Machine-learning estimates, not calculations

[ML-DFT-HSE06] monoclinic hafnia, Ta_Hf-Fe_Hf complex: binding energy of the complex (Fermi level at the host's own trapped hole's level, energy released on pairing) = -0.18 eV
[surrogate DFT-HSE06] wurtzite zinc oxide, Niᵢ-V_O complex: binding energy of the complex (EF at the VBM, energy released on pairing) = -1.7 eV
[ML-predicted DFT-HSE06] wurtzite gallium nitride, W_Ga-S_N complex: binding energy of the complex (S_N¹⁺ + W_Ga⁰ + e⁻ ⇌ (S_N–W_Ga)⁰, energy released on pairing) = 0.49 eV
[ML-DFT-HSE06] IGZO (InGaZnO₄) in #10, Ga_O-As_In complex, ordered mixed crystal: binding energy of the complex (As_In²⁺ + Ga_O¹⁻ ⇌ (As_In–Ga_O)¹⁺, energy released on pairing) = 2.29 eV
[estimated DFT-HSE06] 2H-molybdenum disulphide, Si_Mo-La_Mo complex: binding energy of the complex (La_Mo¹⁺ + Si_Mo⁰ ⇌ (La_Mo–Si_Mo)¹⁺, energy released on pairing) = 1.1 eV
[ML-predicted DFT-HSE06] beta-Ga2O3 in C2/m, C on Ga's site next to Ti on Ga's site: binding energy of the complex (neutral defects, energy released on pairing) = 0.31 eV
[surrogate DFT-HSE06] monoclinic ZrO2 in P21/c, Cl on O's site next to P on O's site: binding energy of the complex (neutral defects, energy released on pairing) = 3.05 eV
[ML-DFT-HSE06] cubic indium(III) oxide, Ga_In-Fe_In complex: binding energy of the complex (Fe_In¹⁺ + Ga_In¹⁺ ⇌ (Fe_In–Ga_In)²⁺, energy released on pairing) = 0.01 eV
[ML-estimated DFT-HSE06] diamond cubic silicon in #227, Liᵢ-Ag_Si complex: binding energy of the complex (EF at the CBM, energy released on pairing) = 1.22 eV
[ML-predicted DFT-HSE06] C in Fd-3m, Ti on C's site next to interstitial C: binding energy of the complex (Ti_C⁰ + Cᵢ⁰ ⇌ (Ti_C–Cᵢ)⁰, energy released on pairing) = 2.56 eV
[ML-estimated DFT-HSE06] zinc-blende ZnS in F-43m, As on S's site next to interstitial N: binding energy of the complex (As_S⁰ + Nᵢ⁰ ⇌ (As_S–Nᵢ)⁰, energy released on pairing) = 1.22 eV
[estimated DFT-HSE06] beta-silicon nitride in #176, Sn_Si-Hf_Si complex: binding energy of the complex (Hf_Si⁰ + Sn_Si⁰ ⇌ (Hf_Si–Sn_Si)⁰, energy released on pairing) = -0.1 eV
[ML-estimated DFT-HSE06] cuprite (copper(I) oxide), Fᵢ-Ti_Cu complex: binding energy of the complex (neutral defects, energy released on pairing) = 2.5 eV
[surrogate DFT-HSE06] 4H-silicon carbide in #186, Ba_C-Au_C complex: binding energy of the complex (Au_C¹⁻ + Ba_C⁰ ⇌ (Au_C–Ba_C)¹⁻, energy released on pairing) = 1.69 eV
[ML-DFT-HSE06] anatase TiO2 in I41/amd, La on Ti's site next to a vacancy of Ti: binding energy of the complex (La_Ti¹⁻ + V_Ti⁴⁻ ⇌ (La_Ti–V_Ti)⁵⁻, energy released on pairing) = 0.12 eV
[surrogate DFT-HSE06] sapphire (aluminum oxide), Ge_Al-Br_O complex: binding energy of the complex (EF at the VBM, energy released on pairing) = -0.56 eV
[ML-predicted DFT-HSE06] zircon-type ZrSiO₄, Liᵢ-Cd_Zr complex: binding energy of the complex (Cd_Zr¹⁻ + Liᵢ¹⁺ ⇌ (Cd_Zr–Liᵢ)⁰, energy released on pairing) = 0.85 eV
[ML-DFT-HSE06] zinc telluride (ZnTe) in #216, Nᵢ-Ge_Zn complex: binding energy of the complex (neutral defects, energy released on pairing) = 0.93 eV
[estimated DFT-HSE06] cubic cadmium telluride, P_Cd-Br_Te complex: binding energy of the complex (Br_Te¹⁺ + P_Cd¹⁻ ⇌ (Br_Te–P_Cd)⁰, energy released on pairing) = 0.85 eV
[estimated DFT-HSE06] CuAu-type InGaAs₂, Mg_Ga-Lu_In complex, ordered mixed crystal: binding energy of the complex (Lu_In⁰ + Mg_Ga¹⁻ ⇌ (Lu_In–Mg_Ga)¹⁻, energy released on pairing) = -0.03 eV
[estimated DFT-HSE06] tetragonal SrTiO3 in I4/mcm, Na on Sr's site next to interstitial Mn: binding energy of the complex (neutral defects, energy released on pairing) = 2.62 eV
[surrogate DFT-HSE06] A-lanthana, V_O-Mg_La complex: binding energy of the complex (EF at midgap, energy released on pairing) = 0.75 eV
[ML-estimated DFT-HSE06] alpha-quartz germania, Ni_Ge-F_O complex: binding energy of the complex (EF at the CBM, energy released on pairing) = 0.62 eV
[ML-estimated DFT-HSE06] zinc-blende ZnSe in #216, Nᵢ-Al_Zn complex: binding energy of the complex (Al_Zn¹⁺ + Nᵢ¹⁻ ⇌ (Al_Zn–Nᵢ)⁰, energy released on pairing) = 0.97 eV
[estimated DFT-HSE06] periclase (magnesium oxide), Crᵢ-C_Mg complex: binding energy of the complex (C_Mg⁰ + Crᵢ⁰ ⇌ (C_Mg–Crᵢ)⁰, energy released on pairing) = 3.28 eV
[ML-DFT-HSE06] tetragonal rutile tin dioxide, Nᵢ-Cd_Sn complex: binding energy of the complex (Cd_Sn²⁻ + Nᵢ¹⁺ ⇌ (Cd_Sn–Nᵢ)¹⁻, energy released on pairing) = 1.54 eV
[estimated DFT-HSE06] Si2N2O in Cmc21, Cl on N's site next to La on Si's site: binding energy of the complex (EF at the VBM, energy released on pairing) = 0.42 eV
[ML-predicted DFT-HSE06] HZO (HfZrO₄) in #7, Ta_Hf-C_Zr complex, ordered mixed crystal: binding energy of the complex (C_Zr⁴⁻ + Ta_Hf⁰ ⇌ (C_Zr–Ta_Hf)⁴⁻, energy released on pairing) = 0.97 eV
[ML-estimated DFT-HSE06] wurtzite beryllium oxide in #186, V_Be-K_Be complex: binding energy of the complex (EF at the VBM, energy released on pairing) = 2.45 eV
[ML-estimated DFT-HSE06] ceria (cerium dioxide), Fᵢ-P_O complex: binding energy of the complex (P_O¹⁺ + Fᵢ¹⁻ ⇌ (P_O–Fᵢ)⁰, energy released on pairing) = 1.19 eV
[ML-predicted DFT-HSE06] cubic indium phosphide in #216, Fᵢ-Al_In complex: binding energy of the complex (Al_In⁰ + Fᵢ¹⁺ ⇌ (Al_In–Fᵢ)¹⁺, energy released on pairing) = 0.34 eV
[ML-predicted DFT-HSE06] zinc-blende SiGe in F-43m, O on Si's site next to Sc on Si's site, an ordered alloy: binding energy of the complex (neutral defects, energy released on pairing) = 1.27 eV